A fitted model's guesses for materials that may not exist (not simulated directly)

When Ba₂Sr₃Si₂N₆(211̄) surface in C2 is calculated with ML-r²SCAN, the ionization potential is 1.78 eV.
When amorphous Al62In20B18 oxynitride with 43% N is calculated with ML-r2SCAN+rVV10 (remark: a learned potential made the glass), the dens. is 3.87 g/cm3.
When Al and Y on each other's sites in YAP (YAlO₃) (charge: 0) is calculated with ML-r²SCAN, the formation energy of a close antisite pair is 4.87 eV.
When Pt₃Zn in contact with Ga₂AsSb (001) is calculated with ML-r²SCAN, the energy per unit interface area is -0.05 J m-2.